Estimates for ideal, clean interfaces

surrogate r2SCAN+rVV10 predicts that Pm-3m FeCo(110) on Pa-3 CuS2(100) has an interface separation energy of 2.68 J m⁻².

surrogate r2SCAN+rVV10 predicts that P63/mmc Ti3Al(10-10) on Pm-3m LaPd3(100) has an interface separation energy of 4.34 J m⁻².

surrogate r2SCAN+rVV10 predicts that Fm-3m Mg2Sn(111) on R-3m BaSiF6(11-20) has an interface separation energy of 0.48 J m⁻².

surrogate r2SCAN+rVV10 gives Cu₃Au(111) on TaN-terminated Ta₂N(1̄21̄1) (remark: this method has passed no lab check, and failed one on pairs that react) a work of interfacial separation per unit area of 3.21 J m⁻².

surrogate r2SCAN+rVV10 predicts that P21/m MoTe2(001) on Cmcm Fe3Al2Si4(001) has an interface separation energy of 1.49 J m⁻².

surrogate r2SCAN+rVV10 predicts that I4/mmm Gd2BiO2(001) on Fm-3m CdF2(110) (remark: this method failed a lab check: work of separation) has an interface separation energy of 2.9 J m⁻².

surrogate r2SCAN+rVV10 predicts that a ScRh₃(110)/KZnF₃(100) stack (remark: this method failed a lab check: work of separation) has an interface separation energy of 1.76 J m⁻².

surrogate r2SCAN+rVV10 predicts that a NbAu₂(101̄0)/NiSb₂(101) stack has an interface separation energy of 2.88 J m⁻².

surrogate r2SCAN+rVV10 gives Pm-3m CoAl(100) on I-42d AgAlSe2(110) (remark: this method failed a lab check: work of separation) an interface separation energy of 2.98 J m⁻².

surrogate r2SCAN+rVV10 gives Fm-3m ScSe(100) on P21/c Ca3WO6(10-1) (remark: this method failed a lab check: work of separation) an interface separation energy of 1.46 J m⁻².

surrogate r2SCAN+rVV10 predicts that a V₃S(100)/TaRu(101) stack has an interface separation energy of 4.01 J m⁻².

surrogate r2SCAN+rVV10 gives a VP(101̄0)/TbHg(111) stack an interface separation energy of 2.55 J m⁻².

surrogate r2SCAN+rVV10 gives a CrB₄(101)/MgIn₂S₄(100) stack (remark: this method failed a lab check: work of separation) an interface separation energy of 1.29 J m⁻².

surrogate r2SCAN+rVV10 predicts that Pnma PdGe(011) on Fm-3m Rh(111) has an interface separation energy of 3.23 J m⁻².

surrogate r2SCAN+rVV10 predicts that a SrGa₄(103)/AlO₂H(100) stack (remark: this method failed a lab check: work of separation) has an interface separation energy of 0.37 J m⁻².

surrogate r2SCAN+rVV10 predicts that Ni(001) on Si-terminated V₃Si(111) (remark: this method has passed no lab check, and failed one on pairs that react) has a work of interfacial separation per unit area of 4.59 J m⁻².

surrogate r2SCAN+rVV10 gives a RuB₂(110)/PdSi(111) stack an interface separation energy of 3.25 J m⁻².

surrogate r2SCAN+rVV10 predicts that a ZrSi(001)/BaBr₂(100) stack (remark: this method failed a lab check: work of separation) has an interface separation energy of 0.8 J m⁻².

surrogate r2SCAN+rVV10 gives a HgCdTe₂(100) [zincblende (110)]/rhombohedral LaAlO₃(101̄4) stack an interface separation energy of 0.57 J m⁻².

surrogate r2SCAN+rVV10 predicts that a LaPt₂(100)/tetragonal YSi₂(101) stack has an interface separation energy of 2.51 J m⁻².

surrogate r2SCAN+rVV10 predicts that Pbcm PbO(100) on R-3c LaAlO3(10-11) has an interface separation energy of 0.58 J m⁻².

surrogate r2SCAN+rVV10 predicts that Be(0001) on Ta-terminated Ta₂B(001) (remark: this method has passed no lab check, and failed one on pairs that react) has a work of interfacial separation per unit area of 4.14 J m⁻².

surrogate r2SCAN+rVV10 predicts that a hexagonal NbN(101̄1)/MgB₄(100) stack (remark: this method failed a lab check: work of separation) has an interface separation energy of 2.96 J m⁻².

surrogate r2SCAN+rVV10 predicts that P3121 IrGe4(10-10) on P63/mmc Ti2AlN(0001) has an interface separation energy of 3.99 J m⁻².

surrogate r2SCAN+rVV10 gives P63/mmc Zr(10-11) on Pm-3m FeCo(110) an interface separation energy of 4.33 J m⁻².

surrogate r2SCAN+rVV10 predicts that Y(0001) on MgO(110) (remark: this method failed a lab check: a work of adhesion's change between two substrates) has a work of interfacial separation per unit area of 2.32 J m⁻².

surrogate r2SCAN+rVV10 predicts that a HfMo₂(111)/TiAl₃(001) stack has an interface separation energy of 4.67 J m⁻².

surrogate r2SCAN+rVV10 predicts that a ScTe(101̄0)/NbSi₂(101̄1) stack has an interface separation energy of 1.11 J m⁻².

surrogate r2SCAN+rVV10 gives a NbGe₂(0001)/Ta₅N₆(0001) stack an interface separation energy of 2.96 J m⁻².

surrogate r2SCAN+rVV10 gives Pm-3m SrTl(110) on I4/mcm Mo2B(001) an interface separation energy of 2.26 J m⁻².

surrogate r2SCAN+rVV10 predicts that a Ni₃Si(110)/trigonal GeO₂(101̄0) stack (remark: this method failed a lab check: work of separation) has an interface separation energy of 2.79 J m⁻².

surrogate r2SCAN+rVV10 gives a NiSb(101̄1)/Sb(0001) stack an interface separation energy of 1.23 J m⁻².